Estimates, from a fitted model

# ML-estimated characteristic Debye temperature [kelvin]; ML-estimated volume per atom [Å³]; ML-estimated thermal conductivity [W m⁻¹ K⁻¹]; ML-estimated compression modulus [gigapascals]
W2Fe2LiO10H3: 357, 10.8, 1.83, 71
BaAgGeTe4Au: 142, 31, 0.470, 29.3
AuCo: 249, 14.1, 45.1, 169
AlNi5Sn2 (I4/mcm): 336, 13.6, 23.5, 151
Re0.9Ru0.1O3: 327, 14.0, 28.5, 124
TaPtB: 373, 12.4, 16.3, 308
FeBi2S4: 209, 23, 1.09, 40.0
Tb0.425Gd0.425As12Ir4: 303, 18.8, 4.07, 141